{"compound": "junction between Y₀.₅La₀.₅ScO₃ and LaSc₀.₅Al₀.₅O₃, (001) orientation, at the in-plane lattice constant of KNbO₃", "method": "an ML model of a dielectric-dependent hybrid + spin-orbit coupling", "remark": "this method failed a lab check", "band offset VBM(La₀.₅Y₀.₅ScO₃) − VBM(LaAl₀.₅Sc₀.₅O₃) [eV]": -0.02}
{"compound": "junction between BaTiO₃ and LaScO₃, (001) orientation, at the in-plane lattice constant of AgSbO₃", "method": "an ML model of a dielectric-dependent hybrid + spin-orbit coupling", "remark": "this method failed a lab check", "band offset VBM(BaTiO₃) − VBM(LaScO₃) [eV]": 0.21}
{"compound": "junction between β-Ga₁.₇₅In₀.₂₅O₃ and β-AlGaO₃, (001) orientation, at the in-plane lattice constant of β-Al₀.₇₅Ga₁.₂₅O₃", "method": "an ML model of a dielectric-dependent hybrid + spin-orbit coupling", "remark": "this method failed a lab check", "band offset VBM(β-In₀.₂₅Ga₁.₇₅O₃) − VBM(β-AlGaO₃) [eV]": 0.18}
{"compound": "junction between β-Ga₂O₃ and β-Ga₁.₇₅Al₀.₂₅O₃, (−201) orientation, at the in-plane lattice constant of β-AlIn₀.₂₅Ga₀.₇₅O₃", "method": "an ML model of a dielectric-dependent hybrid + spin-orbit coupling", "remark": "this method failed a lab check", "band offset VBM(β-Ga₂O₃) − VBM(β-Al₀.₂₅Ga₁.₇₅O₃) [eV]": 0.01}
{"compound": "La0.5Y0.5InO3/Sr0.5Ca0.5ZrO3 on AgNbO3(001)", "method": "an ML model of a dielectric-dependent hybrid + spin-orbit coupling", "remark": "this method failed a lab check", "band offset VBM(La₀.₅Y₀.₅InO₃) − VBM(Sr₀.₅Ca₀.₅ZrO₃) [eV]": 0.71}
{"compound": "LaGaO3/LaScO3 on LSAT(001)", "method": "an ML model of a dielectric-dependent hybrid + spin-orbit coupling", "remark": "this method failed a lab check", "band offset VBM(LaGaO₃) − VBM(LaScO₃) [eV]": -0.19}
{"compound": "junction between LaY₀.₂₅Sc₀.₇₅O₃ and BaSnO₃, (001) orientation, at the in-plane lattice constant of Sr₀.₅Pb₀.₅Hf₀.₅Sn₀.₅O₃", "method": "an ML model of a dielectric-dependent hybrid + spin-orbit coupling", "remark": "this method failed a lab check", "band offset VBM(LaSc₀.₇₅Y₀.₂₅O₃) − VBM(BaSnO₃) [eV]": 0.54}
{"compound": "junction between β-In₀.₅Al₁.₅O₃ and β-Ga₀.₇₅Al₁.₂₅O₃, (−201) orientation, at the in-plane lattice constant of β-Ga₂O₃", "method": "an ML model of a dielectric-dependent hybrid + spin-orbit coupling", "remark": "this method failed a lab check", "band offset VBM(β-Al₁.₅In₀.₅O₃) − VBM(β-Al₁.₂₅Ga₀.₇₅O₃) [eV]": 0.23}
{"compound": "AgTaO3/Ba0.5Sr0.5TiO3 on LaAl0.5Ga0.5O3(001)", "method": "an ML model of a dielectric-dependent hybrid + spin-orbit coupling", "remark": "this method failed a lab check", "band offset VBM(AgTaO₃) − VBM(Ba₀.₅Sr₀.₅TiO₃) [eV]": 0.44}
{"compound": "Ba0.5Sr0.5TiO3/Ba0.5Ca0.5TiO3 on LaScO3(001)", "method": "an ML model of a dielectric-dependent hybrid + spin-orbit coupling", "remark": "this method failed a lab check", "band offset VBM(Ba₀.₅Sr₀.₅TiO₃) − VBM(Ba₀.₅Ca₀.₅TiO₃) [eV]": 0.11}
{"compound": "PbTiO3/KNbO3 on RbSbO3(001)", "method": "an ML model of a dielectric-dependent hybrid + spin-orbit coupling", "remark": "this method failed a lab check", "band offset VBM(PbTiO₃) − VBM(KNbO₃) [eV]": 1.02}
{"compound": "junction between β-Al₀.₅In₀.₂₅Ga₁.₂₅O₃ and β-In₀.₂₅Al₀.₇₅GaO₃, (010) orientation, at the in-plane lattice constant of β-Al₀.₂₅Ga₁.₇₅O₃", "method": "an ML model of a dielectric-dependent hybrid + spin-orbit coupling", "remark": "this method failed a lab check", "band offset VBM(β-Al₀.₅In₀.₂₅Ga₁.₂₅O₃) − VBM(β-Al₀.₇₅In₀.₂₅GaO₃) [eV]": 0.08}